{"formula": "Sr2CuGe2Se7", "sg": "C2/c, #15", "xc": "ML-r2SCAN shifted to the HSE06 gap", "n∞": 2.7}
{"formula": "Ba2YPaO6", "sg": "Fm-3m, #225", "xc": "ML-r2SCAN shifted to the HSE06 gap", "n∞": 1.9}
{"formula": "Cs3La2ScS6", "sg": "C2/m", "xc": "ML-r2SCAN+rVV10 shifted to the HSE06 gap", "n∞": 2.2}
{"formula": "C13H14Cl2O2Cd", "sg": "P2_1/m, #11", "xc": "ML-r2SCAN+rVV10 shifted to the HSE06 gap", "n∞": 1.8}
{"formula": "Sr2BiV3O11", "sg": "P-1, #2", "xc": "ML-r2SCAN+U shifted to the HSE06 gap", "n∞": 2.1}
{"formula": "Ba4SrCaW2N8", "sg": "R-3", "xc": "ML-r2SCAN shifted to the HSE06 gap", "n∞": 2.3}
{"formula": "ZnInH5", "sg": "C2/c", "xc": "ML-r2SCAN shifted to the HSE06 gap", "n∞": 2.0}
{"formula": "C8H24SeInSi2", "sg": "P-1, #2", "xc": "ML-r2SCAN+rVV10 shifted to the HSE06 gap", "n∞": 1.7}
{"formula": "Y3Ag3SiS8", "sg": "R-3m, #166", "xc": "ML-r2SCAN shifted to the HSE06 gap", "n∞": 2.5}
{"formula": "CuScO(GaO3)", "sg": "Pmc2_1, #26", "xc": "ML-r2SCAN shifted to the HSE06 gap", "n∞": 2.0}
{"formula": "Rb3Ce2TlAg4S8", "sg": "P-3", "xc": "ML-r2SCAN shifted to the HSE06 gap", "n∞": 2.5}
{"formula": "Bi2NiO4", "sg": "I4/mmm", "xc": "ML-r2SCAN+U shifted to the HSE06 gap", "n∞": 2.6}
{"formula": "Al7Po7GePb5Br19", "sg": "Pnnm, #58", "xc": "ML-r2SCAN+rVV10 shifted to the HSE06 gap", "n∞": 2.4}
{"formula": "Li5Ge5Sb3As2O25", "sg": "P31m, #157", "xc": "ML-r2SCAN shifted to the HSE06 gap", "n∞": 1.8}
{"formula": "InGaPb2S5", "sg": "Cmc21", "xc": "ML-r2SCAN+rVV10 shifted to the HSE06 gap", "n∞": 2.8}
{"formula": "K2MgP4O12", "sg": "P4_2/n, #86", "xc": "ML-r2SCAN shifted to the HSE06 gap", "n∞": 1.56}